Calculated results with some random noise added

crystal & system & theory & remark & result \\
\hline
4H-SiC & N_C-Sc_Si complex & approximate HSE06 & at or just beyond a band edge in HSE06 & thermodynamic charge transition level (+1/0) from the valence band -0.3 eV \\
wurtzite GaN & single Ga vacancy as a nearest neighbour of the Ca-on-Ga substitution & approximate HSE06 & Ca_Ga–v_Ga(-4) may not be converged; Ca_Ga–v_Ga can rearrange into a lower defect & ε(-3/-4) referenced to the valence band edge 2.92 eV \\
bixbyite In2O3 & nearest-neighbour pair of Ga at a site normally held by In and one C atom in place of a host O atom & approximate HSE06 & - & +3/+2 ionization level above the VBM 2.27 eV \\
polar orthorhombic HfO2 & Sc_Hf-Ti_Hf complex & approximate HSE06 & the host may rearrange around Sc_Hf–Ti_Hf(+1); the host may rearrange around Sc_Hf–Ti_Hf(+2) & transition level above valence band (+2/+1) 0.28 eV \\
diamond cubic Si & Au on Si's site next to C on Si's site & approximate HSE06 & - & transition level above valence band (0/-1) 1.44 eV \\
wurtzite AlN & Zn substituting for Al & approximate HSE06 & - & 0/-1 thermodynamic level (from VBM) 1.21 eV \\
bulk hexagonal BN & complex of a C_N substitution and a V_B vacancy & approximate HSE06 & C_N–v_B can rearrange into a lower defect & location of ε(-1/-2) above the valence band edge 3.64 eV \\
β-Ga2O3 & Ge on the Ga sublattice paired with the Ga vacancy at nearest-neighbour distance & approximate HSE06 & - & location of ε(0/-2) above the valence band edge 1.59 eV \\
α-quartz SiO2 & C_Si-Cu_i complex & approximate HSE06 & C_Si–Cu_i(-2) can rearrange into a lower defect; the host may rearrange around C_Si–Cu_i(-2); some electrons of C_Si–Cu_i(-2) may be the host's own; C_Si–Cu_i(-3) can rearrange into a lower defect; the host may rearrange around C_Si–Cu_i(-3); some electrons of C_Si–Cu_i(-3) may be the host's own; C_Si–Cu_i(-3) may not be converged; C_Si–Cu_i can rearrange into a lower defect & (-2/-3) level measured from the valence band maximum 7.74 eV \\